These calculated values have been blurred a little, so none is exact

formula  symmetry  system  theory  transition level above valence band (+2/+1) [eV]
monoclinic HfO2  P21/c  O vacancy  approximate HSE06  3.21